Crystal, Symmetry, Method, Electron effective mass [electron masses]
Ba2Si3GeS8, C2, ML-r²SCAN+rVV10, 1.06
K2Sn2SbP, P3m1, ML-r²SCAN+rVV10, 0.251
monoclinic CuMn5Cl12, "C2/m, monoclinic", ML-r²SCAN+U+rVV10, 8.5
cubic BaSrBiInO6, "F-43m, cubic", ML-r²SCAN+rVV10, 0.171
orthorhombic BiCa2O2(VO4), "Cmcm, orthorhombic", ML-DFT (r2SCAN), 2.71
orthorhombic Sr3CoPaO7, "Fmm2, orthorhombic", ML-r²SCAN+U, 2.9
monoclinic Hf2NiMnO6, "P2_1/c, monoclinic", "ML-r²SCAN+U, without spin-orbit coupling, over all directions", 6.3
trigonal Ra3CdTa2O9, "P-3m1, trigonal", ML-DFT (r2SCAN), 1.15
monoclinic Na8Tl7InSe14S2, "C2, monoclinic", ML-DFT (r2SCAN), 0.257
monoclinic Ca2Be2PuN4, "C2/m, monoclinic", ML-DFT (r2SCAN), 2.70
Zn15RhTe16, I-43m, ML-r²SCAN+rVV10, 2.70
rhombohedral ScVO3, "R-3, rhombohedral", ML-r²SCAN+rVV10, 7.5
LiAgNpCl6, P-31c, ML-r²SCAN+rVV10, 26.3
orthorhombic RbGa2Cl7, "Pna2_1, orthorhombic", ML-r²SCAN+rVV10, 0.58
Sr2Be5Pd3F26, P-31c, ML-DFT (r2SCAN), 22.3
RbNa2SbS4, I-42m, ML-r²SCAN+rVV10, 0.81
monoclinic Na2AcBiS4, "P2/m, monoclinic", ML-r²SCAN+rVV10, 0.41
monoclinic BaMn3AlSiS7, "Pm, monoclinic", ML-r²SCAN+rVV10, 2.56
monoclinic Ba2Sr2CaTi5O15, "Pm, monoclinic", ML-DFT (r2SCAN), 0.86
orthorhombic Sr2BiGaS5, "Cmc2_1, orthorhombic", ML-r²SCAN+rVV10, 0.42
Ti2O3(SO4), C2/c, ML-r²SCAN+rVV10, 2.28
LiBaLaMoO6, R3, ML-DFT (r2SCAN), 2.22
trigonal Cs2GeOTeS, "P-3m1, trigonal", ML-r²SCAN+rVV10, 0.48
tetragonal ordered Sr0.25Ca0.75S, "P4/mmm, tetragonal", ML-r²SCAN+rVV10, 0.44
Tl3Pb2CoF9, P-3m1, ML-r²SCAN+U, 0.95
tetragonal ThAgPO, "P4/nmm, tetragonal", ML-DFT (r2SCAN), 0.274
monoclinic C11H14O2Se, "P2_1, monoclinic", ML-r²SCAN+rVV10, 5.0
triclinic Mg2SnRhO6, "P1, triclinic", ML-r²SCAN+U, 8.1
tetragonal Ba6Al4Ga2Se15, "I-42m, tetragonal", ML-DFT (r2SCAN), 0.63
monoclinic Ca2K(AsO4)2·2H2O, "P2_1/c, monoclinic", ML-DFT (r2SCAN), 0.94
monoclinic PtSe2O5, "C2/c, monoclinic", ML-r²SCAN+rVV10, 1.61
monoclinic HoEr3S6, "P2_1/m, monoclinic", ML-DFT (r2SCAN), 0.68